About these data: all values are estimated by a machine-learned model of the named method and are neither calculated nor measured. Some random noise has been added.

For reference, the ML-r2SCAN+rVV10 relaxed work of adhesion for the Rh(111)-on-SiO2(101) (α-cristobalite structure) interface carrying 3.7 atoms/nm² of F (remark: this method failed a lab check: a work of adhesion's change between two substrates) is 0.61 J/m2.
Next is the interface between TiN(001) and TaN-ended Ta2N(-12-11) (ε-Fe2N structure) containing Mg impurities at 1.1e15 cm⁻² (remark: not checked against measurements), where ML-r2SCAN puts the relaxed work of adhesion at 1.30 J/m2.
The entry for an overlayer of Co(0001) on Sn-ended orthorhombic perovskite-type SrSnO3(010) with 0.45 ML of F at the buried interface (remark: this method failed a lab check: a work of adhesion's change between two substrates) records the ML-r2SCAN+rVV10 relaxed film-substrate work of separation as 1.00 J/m².
With ML-r2SCAN+rVV10, the work of separation (relaxed, with the impurity staying on whichever surface gives the lower energy) for Cu(111)/Nb-ended NbB2(0001) (aluminium diboride structure) with 5.3e14 atoms/cm² of N between film and substrate (remark: this method has passed no lab check, and failed one on pairs that react) is 3.10 J/m2.
Property: relaxed separation energy per unit area; system: a layer of Co(0001) on a substrate of fluorite-type CeO2(111) with O at a coverage of 1/2 ML sandwiched between them (remark: not checked against measurements); ML-r2SCAN value: 0.74 J/m².
ML-r2SCAN relaxed film-substrate work of separation for the Ni(111)-on-rutile-type RuO2(110) interface carrying Mg impurities at 3.8e14 cm⁻² (remark: not checked against measurements): about 1.39 J/m2.
The ML-r2SCAN+rVV10 number for the work of separation (relaxed, with the impurity staying on whichever surface gives the lower energy) of Be(0001) deposited over H impurities at 4.9e14 cm⁻² on MgF2(101) (rutile structure) (remark: this method failed a lab check: a work of adhesion's change between two substrates) is about 0.4 J/m2.
What does ML-r2SCAN give for the work of separation (relaxed separated slabs minus the joined interface, per unit area, with the impurity on its preferred side) of Fe(110) on O-ended PdCoO2(0001) (delafossite structure) with Si impurities at 5.8e14 cm⁻² between them (remark: not checked against measurements)? 2.91 J/m².
For Cu(111) deposited over 8.0e14 atoms/cm² of Cl on NiGe(210) (MnP structure) (remark: not checked against measurements), the ML-r2SCAN relaxed work of adhesion is about 0.2 J/m².
When the Ag(001)/Mo2C(111) (ζ-Fe2N structure) stack with an amount of O equivalent to 0.82 ML between the layers (remark: this method has passed no lab check, and failed one on pairs that react) is treated with ML-r2SCAN+rVV10, the relaxed adhesion energy (work per area to split the interface, minimized over which surface keeps the impurity) is 0.9 J/m2.
Our ML-r2SCAN+rVV10 estimate of the relaxed work of adhesion for the Cr(110)/La2O3(0001) (A-type sesquioxide structure) stack with 1.2e15 atoms/cm² of O between the layers (remark: this method failed a lab check: a work of adhesion's change between two substrates) is 1.3 J/m².
Entry for the TiN(001)/lithium niobate-type LiTaO3(11-20) boundary decorated with O at 0.28 monolayer coverage (remark: this method failed a lab check: a work of adhesion's change between two substrates): ML-r2SCAN+rVV10 work of separation (relaxed separated slabs minus the joined interface, per unit area, with the impurity on its preferred side) = 2.1 J/m2.
Our ML-r2SCAN+rVV10 estimate of the relaxed separation work (lower of the values for leaving the impurity on the film or on the substrate) for a film of Rh(111) on lithium niobate-type LiTaO3(10-10) with a sheet density of 4.3e14 Mg atoms per cm² at the interface (remark: this method failed a lab check: a work of adhesion's change between two substrates) is about 2.1 J/m2.
The entry for PbO(001) (litharge structure) coated with Pt3Sn(111), with 3.2e14 atoms/cm² of B at the boundary (remark: this method failed a lab check: a work of adhesion's change between two substrates) records the ML-r2SCAN+rVV10 relaxed separation work (lower of the values for leaving the impurity on the film or on the substrate) as about 0.62 J/m².
